ML-r2SCAN+rVV10 predicts that Sr₃Ca₄Zn₃Cd₂S₁₂ (C2/m, #12) has an electron mass (along c) of 0.5 m_e.
ML-r2SCAN+U predicts that the copper erbium nickel oxide CuEr₂NiO₅ (Pnma, #62) has an electron mass (along c) of 7 m_e.
ML-r2SCAN predicts that Ca3Gd2(SeO3)6 (R-3c) has an electron mass (along c) of 7 m_e.
ML-r2SCAN+U gives the yttrium cobalt tungsten oxide YCoW₂O₈ (P4̄2₁m, #113) an electron mass (along c) of 5 m_e.
ML-r2SCAN+rVV10 predicts that Si₃Sn₇Ge₂Se₁₉ (P1̄, #2) has an electron mass (along c) of 1.1 m_e.
ML-r2SCAN gives Cs₂RaCa(PO₄)₂ (P3̄, #147) an electron mass (along c) of 0.5 m_e.
ML-r2SCAN gives rubidium borohydride (Pnma, #62) an electron mass (along c) of 1.1 m_e.
ML-r2SCAN gives SiNbO3 (P63/mmc) an electron mass (along c) of 2.6 m_e.
ML-r2SCAN predicts that La2Be2Cd3CO10 (Pnma) has an electron mass (along c) of 0.5 m_e.
ML-r2SCAN predicts that Nd4O4Se3 (Amm2) has an electron mass (along c) of 4 m_e.
ML-r2SCAN+rVV10 gives Na2Pb2Te3 (R3) an electron mass (along c) of 0.7 m_e.
ML-r2SCAN+rVV10 predicts that NH4InBr4 (I41/a) has an electron mass (along c) of 0.5 m_e.
ML-r2SCAN+rVV10 predicts that GdMnTlGeS₅ (Cmcm, #63) has an electron mass (along c) of 1.3 m_e.
ML-r2SCAN gives AgCu3S2 (Ibam) an electron mass (along c) of 0.4 m_e.
ML-r2SCAN+rVV10 gives the francium lanthanum silver selenide FrLa₂AgSe₄ (Cmcm, #63) an electron mass (along c) of 2.6 m_e.
ML-r2SCAN+rVV10 predicts that KAuUSeS₂ (P1̄, #2) has an electron mass (along c) of 5 m_e.
ML-r2SCAN+rVV10 gives the francium mercury chloride Fr₃Hg₂Cl₇ (I4/mmm, #139) an electron mass (along c) of 0.9 m_e.
ML-r2SCAN+rVV10 gives SbH4I (P4/nmm) an electron mass (along c) of 0.6 m_e.
ML-r2SCAN+rVV10 predicts that BaCa4Te5 (I4/mmm) has an electron mass (along c) of 0.6 m_e.
ML-r2SCAN+rVV10 gives the gallium rhenium platinum chloride GaRePt₃Cl₃ (R3̄c, #167) an electron mass (along c) of 1.7 m_e.
ML-r2SCAN+U gives TlNiAsF6 (P3) an electron mass (along c) of 7 m_e.
ML-r2SCAN+U gives Na2Ni3F8 (C2/m) an electron mass (along c) of 9 m_e.
ML-r2SCAN+rVV10 gives Mg₃Si₂Se₆ (P6̄m2, #187) an electron mass (along c) of 0.8 m_e.
ML-r2SCAN predicts that SnSb(PS₄)₃ (R3c, #161) has an electron mass (along c) of 0.5 m_e.